A machine-learned model estimated all of the following values to approximate the stated functional; they are not calculations or measurements. Some random noise has been added.

Here the segregation energy (negative when the best interface site is more stable than a site inside the semiconductor) for P occupying one Si site at the interface that SiGe(001) forms with Ga (remark: an idealized interface) is given by ML-r²SCAN as -1.0 eV.
The short answer is that the ML-HSE complex binding energy (neutral defects, isolated defects minus complex) for Ru on La's site next to interstitial Au in hexagonal La2O3 (P-3m1) is 2.50 eV.
Note that the ML-r²SCAN+rVV10 work of separation (relaxed, with the impurity staying on whichever surface gives the lower energy) for an interface holding F impurities at 1.2e15 cm⁻² between CuAu(101) and CuAl2-structured Ta2Si(112) (remark: this method has passed no lab check, and failed one on pairs that react) is about 0.4 J m⁻².
If ML-r²SCAN is used for an interstitial Li atom at the interface between TiC and Si(111) (remark: an idealized interface), the resulting dopant segregation energy is -0.52 eV.
As for ML WSe2 containing the H-on-Se substitution and Mo on the W sublattice as nearest neighbours, the defect binding energy (pair and separate parts all uncharged, positive means bound) with ML-HSE comes out at 1.06 eV.
For a system consisting of As on Al's site next to C on O's site in theta-Al2O3 (C2/m), the ML-HSE binding energy Eb for neutral pair from neutral constituents (isolated defects minus complex) is 5.4 eV.
Within ML-r²SCAN, the segregation energy (best interface site versus semiconductor bulk, negative values favour pile-up) for an interface between Ti and Si(001) containing In substituting for Si (remark: an idealized interface) comes to -1.6 eV.
For reference, the ML-r²SCAN bulk-to-interface segregation energy for As on a host lattice site sitting between the Hf3Ge2 (U3Si2 type) film and the Ge(110) surface (remark: an idealized interface) is about -1.83 eV.
Going by ML-HSE, the pair binding energy (> 0 is attractive) for neutral pair from neutral constituents for the complex formed by the Ag interstitial and the vanadium interstitial in zinc-blende Si0.5Ge0.5 (chemically ordered alloy) should be 0.7 eV.
Using ML-HSE, we find that the binding energy (positive if they attract) (between neutral defects) for a gold–copper defect pair (Au_Sn–Cu_i) in tetragonal tin monoxide is 0.3 eV.
The short answer is that the ML-r²SCAN interfacial work of separation for TiN(001) bonded to WC-terminated ζ-Fe2N-structured W2C(110) with 11.3 atoms of Cr per square nanometre in between (remark: not checked against measurements) is 2.5 J m⁻².
The table lists the ML-r²SCAN+rVV10 relaxed work of adhesion for N-terminated TaN(0001) (tungsten carbide type) coated with CuZn(110), with O at a coverage of 0.29 ML at the boundary (remark: this method has passed no lab check, and failed one on pairs that react) as 1.4 J m⁻².
The ML-r²SCAN+rVV10 functional places the work of separation for RuAl(110) deposited over an amount of H equivalent to 3/4 ML on B-terminated aluminium diboride-structured ZrB2(0001) (remark: this method has passed no lab check, and failed one on pairs that react) at about 1.89 J m⁻².
Q: What is the ML-HSE complex binding energy (positive = bound) for neutral defects for the (P<sub>As</sub> + Mo<sub>B</sub>) complex in cubic BAs? A: 1.0 eV.
For the minimum segregation energy (interface minus semiconductor interior, at the most favourable site) for the vanadium interstitial at the interface of SiGe(001) with an overlayer of HfGe (FeB type) (remark: an idealized interface), the ML-r²SCAN value is about -2.3 eV.
ML-r²SCAN puts the solute segregation energy (energy with the dopant at its preferred interface site less that with it in the semiconductor) for Se on a host lattice site at the Si(111) face beneath a layer of TaB2 (AlB2 type) (remark: an idealized interface) at -2.11 eV.
Note that the ML-HSE binding energy of the complex (neutral pair from neutral constituents, > 0 is attractive) for Ni on Ge's site next to interstitial W in diamond-cubic Ge (Fd-3m) is 2.4 eV.
